Task: estimate the ML-r2SCAN and r2SCAN+rVV10 result for Ba2AlSb3O8 (P1).
Answer: low-frequency dielectric constant 11.6

Q: What does ML-hybrid DFT (HSE06) give for a (114)-oriented tetragonal Cl4 K1 Nd1 surface (I41/amd) (from the bulk band edges) (remark: 4f levels left out)?
A: The E_vac − E_VBM is 8.25 eV.

Q: What does ML-DFT (r2SCAN) give for rhombohedral Ge1 Nb4 O18 Ra6 (R-3m)?
A: The average lattice thermal conductivity κL at 300 K without isotope scattering (Boltzmann transport equation, r2SCAN) is 2.54 W/m-K.

Task: estimate the ML-r2SCAN+rVV10 result for Bi(0001) deposited on Ta-terminated Ta2N(0001) (remark: this method failed a lab check).
Answer: work of separation 1.98 J/m^2

Task: estimate the ML-r2SCAN+rVV10 with HSE06 band edges result for YRh2(100)/SiC2N4(111) (remark: this method failed a lab check).
Answer: n-type Schottky barrier height 1.99 eV

Task: estimate the ML-r2SCAN+rVV10 result for amorphous zinc tin gallium aluminum oxide (Zn0.41Sn0.3Ga0.21Al0.08O1.445) (remark: a learned potential made the glass).
Answer: Young's modulus 114 GPa

Q: What does ML-HSE06 with spin–orbit coupling give for the AlGaSb (Al content 25%)/In0.5Al0.4375Ga0.0625As heterojunction on a (110) InSb substrate (remark: this method failed a lab check)?
A: The hole barrier from Al0.25Ga0.75Sb into In0.5Al0.4375Ga0.0625As is 0.37 eV.

Q: What does ML-r2SCAN+rVV10 give for ScSi(001) on ilmenite-type CaSnO3(10-14) (remark: this method failed a lab check)?
A: The work of separation is 1.83 J/m^2.

Task: estimate the ML-r2SCAN+rVV10 result for amorphous Zr42Sr35Y15Al8 oxide (remark: a learned potential made the glass).
Answer: ΔE_form -3.53 eV atom⁻¹

Task: estimate the ML-DFT (r2SCAN) result for trigonal Co2 O6 Zr1 (P3m1).
Answer: elastic shear modulus 77 GPa

Task: estimate the ML-hybrid DFT (HSE06) result for monoclinic B5 Eu1 O10 Zn1 (P21/c).
Answer: clamped-ion dielectric permittivity ε(∞) 3.16

Task: estimate the ML-hybrid DFT (HSE06) result for orthorhombic F2 Mg1 O2 Sn1 (Pmmm).
Answer: clamped-ion dielectric permittivity ε(∞) 2.83

Q: What does ML-r2SCAN+rVV10 give for Hf(0001) on N-ended Ti3AlN(001) (antiperovskite structure) (remark: this method failed a lab check)?
A: The work of separation is 3.44 J/m^2.

Task: estimate the ML model of a dielectric-dependent hybrid with spin–orbit coupling result for NaTa0.25Nb0.75O3/AgTaO3 on K0.5Ag0.5NbO3(001) (remark: this method failed a lab check).
Answer: electron barrier from NaTa0.25Nb0.75O3 into AgTaO3 0.45 eV

Task: estimate the ML-r2SCAN with hybrid band edges result for a 4H-SiC channel with a Dy0.6Ti0.4O1.7 dielectric (remark: a learned potential made the glass; this method failed a lab check; 4f levels left out).
Answer: electron tunneling barrier -0.08 eV

Task: estimate the ML-DFT (r2SCAN) result for Ca2Pd2In3Ga (Cm).
Answer: formation enthalpy -0.68 eV atom⁻¹

Task: estimate the ML-r2SCAN+rVV10 result for Ca(111) deposited on Mo2C(111) (remark: this method failed a lab check).
Answer: work of separation 2.34 J/m^2

Task: estimate the ML-DFT (r2SCAN) result for hexagonal Cu1 Mg3 Rh3 Zn2 (P-62m).
Answer: intrinsic resistivity at 300 K 10.0 μΩ cm

Q: What does ML-r2SCAN+rVV10 with HSE06 band edges give for a RuSi(100)/Ba2ZnAs2(010) junction?
A: The hole barrier from RuSi into Ba2ZnAs2 is 0.22 eV.

Task: estimate the ML-DFT (r2SCAN) result for tetragonal Fe5 P4 (I4/m).
Answer: estimated bandgap 0.00 eV

Task: estimate the ML-r2SCAN with HSE06's shift result for a-Ge-Sb-Se-Te (25 at.% Sb, 22 at.% Se and 15 at.% Te, balance Ge) (remark: a learned potential made the glass; this method failed a lab check).
Answer: estimated Tauc optical gap 0.41 eV

Q: What does ML-DFT (r2SCAN) give for amorphous Sn68Ga23Ta9 oxide (remark: a learned potential made the glass)?
A: The εs is 14.4.

Task: estimate the ML-HSE06 with spin–orbit coupling result for the InAsP (P content 37.5%)/In0.5Al0.5As0.75Sb0.25 heterojunction on a (001) GaSb substrate (remark: this method failed a lab check).
Answer: electron barrier from InAs0.625P0.375 into In0.5Al0.5As0.75Sb0.25 0.51 eV

Task: estimate the ML-r2SCAN with HSE06's shift result for amorphous Au39Nb25Ta24Fe12 oxide (remark: a learned potential made the glass; this method failed a lab check).
Answer: estimated Tauc optical gap 3.68 eV